Machine-learning estimates, not calculations

ferroelectric orthorhombic HfO2, Li_i interstitial beside Al substituting for Hf | ML-predicted HSE06 | binding energy (attraction positive) for Al_Hf(-1) + Li_i(+1) → Al_Hf–Li_i(0): 0.95 eV
α-Al2O3, complex of one N atom in place of a host O atom and Se at a site normally held by O at nearest-neighbour separation | ML-HSE06 | binding energy of the pair in charge state +1: 1.33 eV
cubic In2O3, Be on In's site next to a vacancy of In | ML-estimated HSE06 | binding energy (positive if they attract) (Fermi level at the host's own trapped hole's level): 0.75 eV
monoclinic ZrO2, S-on-O substitution as a nearest neighbour of Sn substituting for Zr | ML-HSE06 | binding energy associated with S_O(0) + Sn_Zr(0) → S_O–Sn_Zr(0): 0.64 eV
zinc-blende GaSb (F-43m), Cu on Ga's site next to Te on Sb's site | estimated HSE06 | binding energy evaluated at the conduction band's bottom: 0.7 eV
Si2N2O (Cmc21), Cl_N substitutional defect and substitutional As on the Si site side by side | ML-HSE06 | pair binding energy (As_Si(-1) + Cl_N(0) → As_Si–Cl_N(-1)): 2.04 eV
4H-SiC, P_Si-Pd_C pair | ML-HSE06 | binding energy (positive if they attract) (P_Si(+1) + Pd_C(-2) → P_Si–Pd_C(-1)): 1.86 eV
zinc-blende BAs, V_As vacancy paired with an extra, interstitial fluorine atom | surrogate HSE06 | binding energy (positive if they attract) (between neutral defects): 3.76 eV
diamond, first-neighbour pair formed by the O_i defect and an extra Li atom between lattice sites | ML-predicted HSE06 | binding energy when E_F lies at mid-gap: 1.48 eV
zinc-blende AlAs, vacancy of Al next to interstitial F | surrogate HSE06 | neutral binding energy: 1.84 eV
HfZrO4 (Pc), substitutional W on the Hf sublattice beside K replacing a Hf atom, an ordered alloy | estimated HSE06 | binding energy (positive if they attract) (K_Hf(-3) + W_Hf(-2) → K_Hf–W_Hf(-5)): -0.5 eV
wurtzite ZnO, one Cu atom in an interstitial position next to Ti on the Zn sublattice | ML-estimated HSE06 | binding energy of the complex formed via Ti_Zn(+2) + Cu_i(+1) → Ti_Zn–Cu_i(+3): -0.9 eV
zinc-blende InP (F-43m), Be replacing an In atom next to Ga in place of one P atom | ML-predicted HSE06 | binding energy of the complex formed via Be_In(-1) + Ga_P(0) → Be_In–Ga_P(-1): 0.48 eV
silicon, complex of Fe at an interstitial site and Pd substituting for Si at nearest-neighbour separation | ML-HSE06 | binding energy with pair and constituents neutral: 0.98 eV
w-AlN, substitutional aluminum on the nitrogen sublattice next to yttrium substituting for aluminum | ML-predicted HSE06 | complex binding energy, Al_N(+4) + Y_Al(0) → Al_N–Y_Al(+4): 1.04 eV
bixbyite Sc2O3, Cl on O's site next to a vacancy of O | ML-predicted HSE06 | fixed-charge binding energy (q = +3): 0.1 eV
2H-MoS2 (P63/mmc), Y on Mo's site next to interstitial H | ML-estimated HSE06 | reaction energy gain for Y_Mo(-1) + H_i(+1) → Y_Mo–H_i(0): 0.86 eV
BN (F-43m), Ca_B-Be_i complex | ML-HSE06 | binding energy at E_F = the conduction band's bottom: 0.94 eV
zinc-blende GaAs, Te on As's site next to interstitial Co | ML-predicted HSE06 | binding energy (positive if they attract) (Fermi level at mid-gap): -0.36 eV
wurtzite GaN (P63mc), 1NN complex of the Co_i defect with N at an interstitial site | estimated HSE06 | pair binding energy at total charge +3: -0.3 eV
α-quartz SiO2, O vacancy immediately neighbouring Cu at a site normally held by Si | estimated HSE06 | complex binding energy, Cu_Si(-1) + v_O(+2) → Cu_Si–v_O(+1): 4.54 eV
anatase TiO2 (I41/amd), nearest-neighbor pair of Re on the Ti site and Mg at a Ti site | ML-estimated HSE06 | defect-pair binding energy for Mg_Ti(-2) + Re_Ti(+1) → Mg_Ti–Re_Ti(-1): 0.26 eV
bixbyite Y2O3, single Al atom replacing Y directly beside an interstitial Ni atom | ML-estimated HSE06 | binding energy (Fermi level at the conduction band's bottom): 0.71 eV
zinc-blende SiGe, one P atom in place of a host Si atom and C occupying one Ge site side by side, an ordered alloy | ML-estimated HSE06 | complex binding energy with E_F at the conduction band's bottom: 0.25 eV
β-Si3N4, first-neighbour pair formed by the O_N substitutional defect and the As_N substitutional defect | ML-estimated HSE06 | pair binding energy (As_N(+1) + O_N(+1) → As_N–O_N(+2)): -0.38 eV
hafnon, HfSiO4, La on Si's site next to Ta on Hf's site | ML-estimated HSE06 | defect-pair binding energy for La_Si(-1) + Ta_Hf(0) → La_Si–Ta_Hf(-1): 0.44 eV
InGaZnO4 (P2/m), complex of B in place of one Ga atom and a Na interstitial, an ordered alloy | ML-estimated HSE06 | binding energy at E_F = mid-gap: 0.36 eV
bulk 2H-WS2, missing S atom beside Cl on the S site | ML-estimated HSE06 | association energy for Cl_S(+1) + v_S(-1) → Cl_S–v_S(0): 0.66 eV
β-Ga2O3 (C2/m), substitutional Ta on the Ga sublattice paired with a Zr_Ga substitution | estimated HSE06 | neutral binding energy: 0.18 eV